Predictions of a model fitted to DFT for known or invented materials

Pm-3m YZn(100) on C2/m CoGe(110); ML-r²SCAN+rVV10; contact potential difference: -1.21 eV